Machine-learning estimates, not calculations

ML-r2SCAN+rVV10 gives cubic CsH (100) with a tetragonal SrGa4 (101) overlayer (remark: this method failed a lab check: work of separation) a work of separation of 0.81 J/m².